Calculated results with some random noise added

compound	space group	system	functional	result
monoclinic HfO2	P21/c	Mg on Hf's site next to Y on Hf's site	approximate HSE06	E_bind (Fermi level at the conduction band minimum, isolated defects minus complex) -0.26 eV
4H-SiC	-	nearest-neighbor Ga_Si–Mg_Si pair	approximate HSE06	trap level Et − Ev (-2/-1) 1.25 eV
diamond cubic Si	Fd-3m	nearest-neighbor N_Si–Vac_Si pair	approximate HSE06	trap level Et − Ev (0/+1) 0.53 eV
θ-Al2O3	-	Cl hopping between interstitial positions, 1+ charge state	approximate r2SCAN	migration energy barrier along the [0 1 0] direction 0.51 eV